Sr2NiB10 (No. 55) / ML-DFT-r2SCAN / intraband plasma frequency 1.7 eV
Na16In3AuN2 (No. 71) / ML-r2SCAN+rVV10 / intraband plasma frequency 2.7 eV
TaCrNiIr (No. 123) / ML-DFT-r2SCAN / intraband plasma frequency 4.6 eV
Ho2Re2C3 (No. 12) / ML-DFT-r2SCAN / intraband plasma frequency 3.0 eV
La4SnZn2Ga (No. 166) / ML-DFT-r2SCAN / intraband plasma frequency 2.7 eV
Pt5ZnGa2 (Cmmm) / ML-DFT-r2SCAN / intraband plasma frequency 2.7 eV
BaSrAlGa (No. 164) / ML-DFT-r2SCAN / intraband plasma frequency 1.8 eV
Ti2CoRh (No. 62) / ML-DFT-r2SCAN / intraband plasma frequency 2.1 eV
YNi5P2 (No. 71) / ML-DFT-r2SCAN / intraband plasma frequency 3.2 eV
Rh2ZnBi (Pmc21) / ML-DFT-r2SCAN / intraband plasma frequency 3.4 eV
La2Hf3Al12Cu6Ag (No. 99) / ML-DFT-r2SCAN / intraband plasma frequency 3.4 eV
Zr3Pb2C2 (No. 166) / ML-DFT-r2SCAN / intraband plasma frequency 4.4 eV
Sr3Ag4Sn4 (No. 71) / ML-r2SCAN+rVV10 / intraband plasma frequency 3.8 eV
Sc6Se2S (P21/c) / ML-r2SCAN+rVV10 / intraband plasma frequency 1.6 eV
Mg6Al7In2Cu6 (No. 139) / ML-r2SCAN, from the Fermi surface / average Drude plasma frequency 5.6 eV
LaTi7W7N13 (P4/mmm) / ML-r2SCAN, from the Fermi surface / average Drude plasma frequency 4.6 eV
Y8AuSe4S3 (No. 166) / ML-DFT-r2SCAN / ħω_p (r²SCAN) 2.7 eV
Sr4AlSb4 (P42/nmc) / ML-r2SCAN+rVV10 / intraband plasma frequency 1.8 eV
Ti2Sc2Co2InSn (No. 115) / ML-DFT-r2SCAN / intraband plasma frequency 2.2 eV
Li2La2Ir3 (Cmcm) / ML-DFT-r2SCAN / intraband plasma frequency 2.6 eV
Ir2O2F3 (No. 15) / ML-DFT-r2SCAN / intraband plasma frequency 1.4 eV
La3Mg4Si4 (No. 71) / ML-DFT-r2SCAN / intraband plasma frequency 2.4 eV
CaLa4Co (No. 11) / ML-DFT-r2SCAN / intraband plasma frequency 1.9 eV
W5Ir2B14 (Pmmn) / ML-DFT-r2SCAN / intraband plasma frequency 3.3 eV